Surrogate-model predictions

Compound	Method	Remark	Result
hexagonal WB2(0001) on hexagonal PbI2(0001) [4H polytype]	estimated r2SCAN+rVV10	this method failed a lab check: work of separation	separation work 1.14 J m⁻²
cubic ScPt3(100) on orthorhombic KCuO2(010)	estimated r2SCAN+rVV10	this method failed a lab check: work of separation	separation work 0.49 J m⁻²
tetragonal YB4(001) on cubic ZrN(100)	estimated r2SCAN+rVV10	-	separation work 2.51 J m⁻²
Ni(111) on VB(101) (CrB structure)	estimated r2SCAN+rVV10	this method has passed no lab check, and failed one on pairs that react	ideal work of separation (W_sep) 4.37 J m⁻²
orthorhombic PdGe(101) on hexagonal Nb3Se4(11-20)	estimated r2SCAN+rVV10	-	separation work 1.27 J m⁻²
P3121 BaZnO2(0001) on P63/mmc InSe(0001)	estimated r2SCAN+rVV10	-	separation work 0.33 J m⁻²
Fddd TiSi2(001) on Pm-3m LaMg(110)	estimated r2SCAN+rVV10	-	separation work 2.33 J m⁻²
monoclinic CaTiSiO5(100) on hexagonal CdSe(10-10)	estimated r2SCAN+rVV10	-	separation work 0.54 J m⁻²